Learned estimates of DFT results for known or invented materials (not simulated directly):

monoclinic intermetallic Ca<sub>2</sub>Ag<sub>2</sub>Cu<sub>3</sub> (#12); ML-DFT-r2SCAN; reflectance (λ = 550 nm) 65.4 %
tetragonal As<sub>4</sub>Fe<sub>2</sub>La<sub>2</sub>Pd<sub>2</sub>Ta<sub>3</sub> (#115); ML-DFT-r2SCAN; reflectance (λ = 550 nm) 46.6 %
tetragonal Au<sub>4</sub>Fe<sub>2</sub>Te (#139); ML-DFT-r2SCAN; reflectance (λ = 550 nm) 57.2 %
MoRh4 (I4/m); ML-DFT-r2SCAN; reflectance (λ = 550 nm) 75.5 %
cubic Cu<sub>4</sub>Ni<sub>2</sub>SnYZr<sub>2</sub> (#216); ML-DFT-r2SCAN; reflectance (λ = 550 nm) 51.4 %
orthorhombic intermetallic LaPd<sub>2</sub>Au<sub>2</sub>Mn (#65); ML-DFT-r2SCAN; reflectance (λ = 550 nm) 53.2 %
tetragonal intermetallic Mg<sub>26</sub>Nb<sub>3</sub>Ga<sub>16</sub>Ni<sub>4</sub> (#123); ML-DFT-r2SCAN; reflectance (λ = 550 nm) 64.8 %
Mg2Rh2Cu (I4mm); ML-DFT-r2SCAN; reflectance (λ = 550 nm) 57.1 %
Ti12Co2Si2Te6P5 (I-4m2); ML-DFT-r2SCAN; reflectance (λ = 550 nm) 45.3 %
orthorhombic intermetallic YAuPb (#74); ML-r2SCAN+rVV10; reflectance (λ = 550 nm) 55.5 %
tetragonal CrGaNi<sub>2</sub>Pd<sub>2</sub>VZn (#99); ML-DFT-r2SCAN; reflectance (λ = 550 nm) 57.7 %
rhombohedral intermetallic SrLa<sub>3</sub>Ni<sub>8</sub> (#160); ML-DFT-r2SCAN; reflectance (λ = 550 nm) 54.2 %
cubic intermetallic TiMnCoRh (#216); ML-DFT-r2SCAN; reflectance (λ = 550 nm) 56.5 %
tetragonal Gd<sub>2</sub>O<sub>2</sub>P<sub>2</sub>PuRu (#115); ML-DFT-r2SCAN; reflectance (λ = 550 nm) 36.4 %
tetragonal ordered CaMg<sub>0.5</sub>Zn<sub>1.5</sub>Ga<sub>2</sub> (#115); ML-DFT-r2SCAN; reflectance (λ = 550 nm) 55.9 %
orthorhombic intermetallic Ba<sub>8</sub>In<sub>6</sub>FeAu<sub>2</sub> (#65); ML-DFT-r2SCAN; reflectance (λ = 550 nm) 52.3 %